Estimated by a model fitted to DFT

We ran ML-estimated HSE06 on the complex formed by a Li atom occupying a Ge lattice site and a Sb atom occupying a Ge lattice site (LiGe–SbGe) in argutite (germanium dioxide) and found that its association energy for (Li_{Ge}-Sb_{Ge})′ formed from Li_{Ge}′′ + Sb_{Ge}• (positive if bound) is 1.12 eV.
We ran ML-HSE06 on the complex formed by a Li atom occupying an Al lattice site and a Cr interstitial defect (Li_{Al}–Cr_{i}) in wurtzite aluminum nitride in P6_3mc, hexagonal (remark: shallow levels aren't counted) and found that its double donor level (2+/+) above E_v is 0.94 eV.
When Re hopping between interstitial positions in bulk 2H-tungsten diselenide (charge state 0) is calculated with surrogate r²SCAN, the migration barrier is 1.54 eV.
We ran ML-estimated r²SCAN on Ge migration by the vacancy mechanism in SnO2 in P42/mnm (rutile, on Sn's site, paired with a vacancy of Sn, charge -4) and found that its migration barrier is 2.31 eV.
We ran ML-estimated HSE06 on the complex formed by an Al atom occupying a Si lattice site and a Na atom occupying a Si lattice site (AlSi–NaSi) in quartz (silica) in P3_221, trigonal (remark: shallow levels aren't counted) and found that its double acceptor level (−/2−) above E_v is 2.94 eV.
When the complex formed by a Cu interstitial defect and a vanadium interstitial defect in diamond (carbon) is calculated with surrogate HSE06, the association energy for (Cu_{i}-vanadium_{i})′ formed from Cu_{i}′ + vanadium_{i}× (positive if bound) is 2.62 eV.
We ran ML-HSE06 on the complex formed by a Sr atom occupying a Ga lattice site and a F interstitial defect (Sr_{Ga}–F_{i}) in wurtzite gallium nitride in P6_3mc, hexagonal and found that its association energy for (Sr_{Ga}-F_{i})′ formed from Sr_{Ga}′ + F_{i}× (positive if bound) is 0.98 eV.
When the complex formed by a Mo vacancy and a N interstitial defect (V_{Mo}–N_{i}) in molybdenite (molybdenum disulfide) in P6_3/mmc, hexagonal is calculated with surrogate HSE06 (remark: shallow levels aren't counted), the double acceptor level (−/2−) above E_v is 1.07 eV.
When the complex formed by a Ta atom occupying an Y lattice site and a W atom occupying an Y lattice site (TaY–WY) in bixbyite yttrium oxide is calculated with ML-estimated HSE06, the association energy for (Ta_{Y}-W_{Y})′′ formed from Ta_{Y}× + W_{Y}′′ (positive if bound) is 1.06 eV.
We ran surrogate r²SCAN on C-vacancy-assisted migration of C-site Ru in 4H-silicon carbide (charge state +2) and found that its migration barrier is 5.41 eV.
We ran ML-HSE06 on the complex formed by a S atom occupying an O lattice site and a Si atom occupying an In lattice site (SO–SiIn) in c-indium oxide (remark: shallow levels aren't counted) and found that its transition level (5+/3+) above E_v is 0.81 eV.
When Mn hopping between interstitial positions in rock-salt magnesium oxide (charge state 0) is calculated with ML-estimated HSE06, the migration barrier is 0.24 eV.
We ran estimated HSE06 on F on O's site next to Te on O's site in α-SnO in P4/nmm and found that its association energy for Fermi energy at the conduction band edge (positive if bound) is 0.2 eV.
We ran ML-estimated HSE06 on the complex formed by a B atom occupying a Hf lattice site and a W atom occupying a Hf lattice site (BHf–WHf) in ordered Hf0.5Zr0.5O2 in Pc, monoclinic (an ordered alloy) and found that its association energy for neutral pair from neutral constituents (positive if bound) is 2.89 eV.
When Zr on Zn's site next to a vacancy of Zn in wurtzite ZnO in P63mc is calculated with surrogate HSE06 (remark: shallow levels aren't counted), the donor level (+/0) above E_v is 0.4 eV.
We ran ML-estimated r²SCAN on Pt hopping between interstitial positions in cuprite cuprous oxide (charge state 0) and found that its migration barrier is 0.85 eV.
When the complex formed by a Sr atom occupying a Ga lattice site and a Zr atom occupying a Ga lattice site (SrGa–ZrGa) in 3C-gallium phosphide is calculated with ML-estimated HSE06, the association energy for (Sr_{Ga}-Zr_{Ga})• formed from Sr_{Ga}× + Zr_{Ga}• (positive if bound) is 0.28 eV.
We ran estimated HSE06 on N migration by the interstitial mechanism in HfO2 in P21/c (monoclinic, charge -3) and found that its migration barrier is 2.32 eV.
We ran ML-HSE06 on the complex formed by a H interstitial defect and a Na interstitial defect (H_{i}–Na_{i}) in beta-silicon nitride in P6_3/m, hexagonal and found that its association energy for (H_{i}-Na_{i})•• formed from H_{i}• + Na_{i}• (positive if bound) is -0.57 eV.
We ran ML-predicted HSE06 on the complex formed by a Ga atom occupying an Al lattice site and a vanadium interstitial defect in alpha-alumina in R-3c, rhombohedral and found that its association energy for (Ga_{Al}-vanadium_{i})′′ formed from Ga_{Al}′′ + vanadium_{i}× (positive if bound) is 1.38 eV.
When the complex formed by an Al atom occupying a Hf lattice site and a Ta atom occupying a Hf lattice site (AlHf–TaHf) in hafnium silicate (HfSiO4) in I4_1/amd, tetragonal is calculated with estimated HSE06 (remark: shallow levels aren't counted), the donor level (+/0) above E_v is 0.51 eV.
We ran ML-predicted r²SCAN on Cr hopping between interstitial positions in zinc-blende gallium arsenide (charge state 0) and found that its migration barrier is 0.6 eV.
When the complex formed by an Ag atom occupying a Be lattice site and a vanadium interstitial defect in wurtzite beryllium oxide in P6_3mc, hexagonal is calculated with surrogate HSE06, the association energy for (Ag_{Be}-vanadium_{i})′′ formed from Ag_{Be}′ + vanadium_{i}′ (positive if bound) is 0.81 eV.
We ran ML-predicted HSE06 on the complex formed by an Al atom occupying a W lattice site and a N atom occupying a S lattice site (AlW–NS) in 2H-tungsten disulfide and found that its association energy for Fermi energy at mid-gap (positive if bound) is -0.46 eV.